Surrogate-model predictions

1. hexagonal Ti(0001)/α-Co2Si(101) interface: surrogate r2SCAN+rVV10 work per unit area to separate the interface into two free surfaces 5.47 J m-2
2. rhombohedral B6As(10-11)/orthorhombic Zn2SnO4(010) [spinel (110)] interface: surrogate r2SCAN+rVV10 work per unit area to separate the interface into two free surfaces 3.41 J m-2
3. orthorhombic BaAg2(011)/tetragonal NbTe4(100) interface: surrogate r2SCAN+rVV10 work per unit area to separate the interface into two free surfaces 1.15 J m-2
4. monoclinic Nb2O5(100)/orthorhombic CaCl2(110) interface: surrogate r2SCAN+rVV10 work per unit area to separate the interface into two free surfaces 0.65 J m-2
5. R-3c Ni3C(01-12) on Cmcm CaAg(010): surrogate r2SCAN+rVV10 work per unit area to separate the interface into two free surfaces 2.92 J m-2
6. hexagonal Zn(0001)/cubic RbCl(110) interface: surrogate r2SCAN+rVV10 (remark: this method failed a lab check: work of separation) work per unit area to separate the interface into two free surfaces 0.31 J m-2
7. orthorhombic TlF(100)/orthorhombic LaBO3(100) interface: surrogate r2SCAN+rVV10 work per unit area to separate the interface into two free surfaces 0.38 J m-2
8. Cu(001) deposited on HfO2(001) (baddeleyite type): surrogate r2SCAN+rVV10 (remark: this method failed a lab check: a work of adhesion's change between two substrates) reversible work per unit area to separate the interface into two free surfaces 1.28 J m-2
9. orthorhombic LaRhO3(001)/cubic BP(110) interface: surrogate r2SCAN+rVV10 work per unit area to separate the interface into two free surfaces 3.1 J m-2
10. tetragonal Nb3Si2(111)/B1 KF(100) interface: surrogate r2SCAN+rVV10 (remark: this method failed a lab check: work of separation) work per unit area to separate the interface into two free surfaces 0.56 J m-2
11. trigonal Ag2F(01-11)/face-centered cubic Pd(110) interface: surrogate r2SCAN+rVV10 work per unit area to separate the interface into two free surfaces 2.15 J m-2
12. tetragonal NbTe4(111)/hexagonal close-packed Os(10-11) interface: surrogate r2SCAN+rVV10 work per unit area to separate the interface into two free surfaces 2.62 J m-2
13. cubic RuAl(110)/monoclinic Al2O3(100) interface: surrogate r2SCAN+rVV10 (remark: this method failed a lab check: work of separation) work per unit area to separate the interface into two free surfaces 0.85 J m-2
14. hexagonal TaB2(10-11)/B32 LiGa(111) interface: surrogate r2SCAN+rVV10 work per unit area to separate the interface into two free surfaces 1.55 J m-2
15. hexagonal YCu5(10-10)/tetragonal Co2B(110) interface: surrogate r2SCAN+rVV10 work per unit area to separate the interface into two free surfaces 3.73 J m-2
16. rhombohedral Bi4Se3(0001)/zircon-type CaCrO4(100) interface: surrogate r2SCAN+rVV10 (remark: this method failed a lab check: work of separation) work per unit area to separate the interface into two free surfaces 0.38 J m-2
17. Pnma Co2Si(100) on R-3m Bi2Se3(0001): surrogate r2SCAN+rVV10 (remark: this method failed a lab check: work of separation) work per unit area to separate the interface into two free surfaces 1.92 J m-2
18. HfO2(010) (Pbca)/monoclinic ScNbO4(010) interface: surrogate r2SCAN+rVV10 work per unit area to separate the interface into two free surfaces 2.96 J m-2
19. body-centered cubic Na(110)/HfO2(011) (Pbca) interface: surrogate r2SCAN+rVV10 (remark: this method failed a lab check: work of separation) work per unit area to separate the interface into two free surfaces 1.15 J m-2
20. Pm-3m Sc3InN(110) on I-42d AgGaTe2(110): surrogate r2SCAN+rVV10 (remark: this method failed a lab check: work of separation) work per unit area to separate the interface into two free surfaces 2.17 J m-2
21. I4/mmm VNi3(001) on Fm-3m HgF2(100): surrogate r2SCAN+rVV10 (remark: this method failed a lab check: work of separation) work per unit area to separate the interface into two free surfaces 3.67 J m-2
22. hexagonal Ru(10-11)/zircon GdVO4(110) interface: surrogate r2SCAN+rVV10 (remark: this method failed a lab check: work of separation) work per unit area to separate the interface into two free surfaces 1.55 J m-2
23. cubic perovskite RbCaF3(110)/rhombohedral TlSbTe2(10-14) interface: surrogate r2SCAN+rVV10 work per unit area to separate the interface into two free surfaces 0.38 J m-2
24. γ-Ni(100)/tetragonal RbAlF4(111) interface: surrogate r2SCAN+rVV10 (remark: this method failed a lab check: work of separation) work per unit area to separate the interface into two free surfaces 0.57 J m-2